A fitted model's guesses for possibly hypothetical materials (not simulated directly)

| crystal | space group | case | method | remark | result |
|---|---|---|---|---|---|
| GeSnTe2 | R3m | Sn diffusion via vacancies, ion charge: 2, path: the easiest | ML-r2SCAN+rVV10 on a learned potential's paths | - | migration barrier E_m 0.72 eV |
| amorphous S63Ta37 oxynitride with 11% N | - | - | ML-HSE06 | a learned potential made the glass | predicted gap with tail states 3.83 eV |
| Cu2Ga2Te3Se | P42 | Te vacancy | ML-DD-RSH-CAM | further charges may be stable | acceptor ionization energy (0/−1) 1.03 eV |
| Ba4Ta2O9(0001)/SnO(001) junction | - | - | ML-r2SCAN+rVV10 | this method failed a lab check | work of separation 0.18 J m⁻² |
| Mg2Pt4Cu3 | Cm | - | ML-r²SCAN | - | compression modulus 168 GPa |
| CsLiMnO2 | I-4m2 | - | ML-r2SCAN+rVV10 | - | electron effective mass 0.58 m0 |
| Sn6YZn6 | Immm | - | ML-r²SCAN | - | compression modulus 64 GPa |
| melt-quenched amorphous Hf–Ti–Si–O (24 at.% Hf, 6 at.% Ti, 3.3 at.% Si and 66.7 at.% O) | - | - | ML-r2SCAN with HSE06's shift | a learned potential made the glass; this method failed a lab check | predicted band gap energy by the Tauc method 4.35 eV |
| TiNi3 deposited on GaN(10-10) | - | - | ML-r2SCAN with HSE06 band edges | this method failed a lab check | φ_Bn 0.94 eV |
| (Lu,Y)O_x-inserted amorphous SiO2/HfO2 (inserted cations: 50% Lu, 50% Y) | - | - | ML-r²SCAN | a learned potential made the glass; this method failed a lab check; the HfO2 is largely crystalline | V_t shift -0.312 V |
| Fe3Hf gate on amorphous ZrO2 | - | - | ML-r²SCAN | a learned potential made the glass | unrelaxed W_sep 3.43 J m⁻² |
| TiC(110)/Ca(111) interface | - | - | ML-r2SCAN+rVV10 | this method failed a lab check | work of separation 2.90 J m⁻² |
| Br2O8SnSr | R-3 | T = 300 K | ML-r²SCAN | - | monoisotopic lattice thermal conductivity 1.18 W/(m·K) |
| (21-30)-oriented Ba3IrNaO9Sn surface | P6_3mc | - | ML-r²SCAN | - | surface energy 0.79 J m⁻² |
| Sr2AuIn | P4/mmm | (113) surface | ML-r²SCAN | - | surface energy 0.61 J m⁻² |
| Nd2PdBi | C2/c | - | ML-r²SCAN | - | heat of formation -0.94 eV atom⁻¹ |
| LaCu4Be | R3m | (21-31) surface | ML-r²SCAN | - | surface energy 1.32 J m⁻² |
| I6Te7Tl2W3 | P31m | - | ML-r2SCAN+rVV10 | - | predicted energy band gap 0.81 eV |
| YNi3Ru2 | Cmmm | - | ML-r²SCAN | - | modulus of elasticity in shear 76 GPa |
| β-AlIn0.25Ga0.75O3/β-Al1.25In0.25Ga0.5O3, coherently strained to (010)-oriented β-Ga2O3 | - | - | an ML model of a dielectric-dependent hybrid + SOC | this method failed a lab check | barrier height for electrons going from β-AlIn0.25Ga0.75O3 to β-Al1.25In0.25Ga0.5O3 0.13 eV |
| Ti | P6_3/mmc | Ga at infinite dilution | ML-r²SCAN | - | solution enthalpy referenced to the pure solute element -1.15 eV |
| a-BaSi (atomic ratio Ba:Si = 61:39) | - | - | ML-r²SCAN | a learned potential made the glass | mass density 4.26 g/cm³ |
| Al3Ni8Pt4Si | Pmmn | - | ML-HSE06 | - | predicted energy band gap 0.00 eV |
| AgBa2In4Ni3 | P-4m2 | - | ML-r²SCAN | - | predicted energy band gap 0.00 eV |
| HfGeO4(112)/Cr(110) interface | - | - | ML-r2SCAN+rVV10 with HSE06 band edges | - | φ_Bn 2.24 eV |
| Ga2TiO5 | Cmcm | neutral Ti vacancy, Ti-rich | ML-r²SCAN | - | formation enthalpy 13.79 eV |
| Sr-terminated SrHfO3(101)/Sb(0001) interface | - | - | ML-r2SCAN+rVV10 | this method failed a lab check | work of separation 0.37 J m⁻² |
| MgO5Zr2 | Cmme | - | ML-r²SCAN | - | ε_∞ 3.69 |
| As10Be2Mg3O20 | R3m | - | ML-r2SCAN+U | - | modulus of elasticity in shear 31.9 GPa |
| CaGa2Si | Cmcm | - | ML-r²SCAN | - | modulus of elasticity in shear 33.2 GPa |
| melt-quenched amorphous GeSbTeS (atomic ratio Ge:Sb:Te:S = 48:10:28:14) | - | - | ML-r2SCAN+rVV10 | a learned potential made the glass | Young's modulus 35.0 GPa |
| F6In2Sr | Pcc2 | - | ML-r²SCAN | - | electron effective mass 0.91 m0 |